Machine-learning estimates for known or invented materials (not calculations).

compound; space group; theory; hole mass (along c) [m_e]
Ag2UO2(AsO4)2; C2/m; ML-DFT-r2SCAN; 1.85
Rb6Ti3Te2Se3S4; Pmm2; ML-r2SCAN+rVV10; 1.95
Gd8I2(TeI6)(PI4)2; P2_1/c; ML-r2SCAN+U; 2.69
SrFeO4 (strontium ferrate(VI)); I4_1/amd; ML-DFT-r2SCAN; 6.0